Machine-learning estimates, not calculations

crystal  theory  remark  work of separation [J/m²]
monoclinic TaAs2 (20-1) on top of hexagonal LiPd (10-10)  ML-estimated r2SCAN+rVV10  -  2.66
Pm-3m LaCd(110) on Fm-3m Cu(111)  ML-estimated r2SCAN+rVV10  -  2.48
Fm-3m Ag(110) on R-3m AgScO2(0001)  ML-estimated r2SCAN+rVV10  this method failed a lab check: work of separation  1.71
I4/mcm Hf2Ge(211) on Fm-3m Ir(100)  ML-estimated r2SCAN+rVV10  -  5.71
cubic RuS2 (100) on top of cubic YN (100)  ML-estimated r2SCAN+rVV10  -  0.89
pyrite CoS2 (100) on top of tetragonal BiOBr (001)  ML-estimated r2SCAN+rVV10  this method failed a lab check: work of separation  0.36
tetragonal BaTiO3 (110) on top of cubic SrTiO3 (110)  ML-estimated r2SCAN+rVV10  -  3.03
hexagonal Zr5Si3 (0001) on top of trigonal MgBe2N2 (0001)  ML-estimated r2SCAN+rVV10  this method failed a lab check: work of separation  1.58
P63/mcm Ti5Si3(0001) on Fm-3m Rb2SnCl6(111)  ML-estimated r2SCAN+rVV10  this method failed a lab check: work of separation  1.91
tetragonal TaP (103) on top of orthorhombic RbO (011)  ML-estimated r2SCAN+rVV10  this method failed a lab check: work of separation  0.53
P63/mmc Li3As(10-10) on P-3m1 HfSe2(0001)  ML-estimated r2SCAN+rVV10  -  0.44
Im-3m Nb(100) on P4/nbm BaAl2Te4(100)  ML-estimated r2SCAN+rVV10  this method failed a lab check: work of separation  1.91